Estimates, from a fitted model

Columns: ML-estimated thermal conductivity [W/(m K)]; ML-estimated Debye temperature Θ_D [K]
Sn3CF10 0.83 188
Rb2BaSnS4 (No. 23) 0.85 179
BeGeP2 56 554
CeSbS2O 0.91 256
CuCr1.4Sn0.6S4 1.39 314
Hf3Ni3As4 3.33 336
NdMnN3 5.7 443
ZrGe0.92Te0.95Se0.05 15.7 267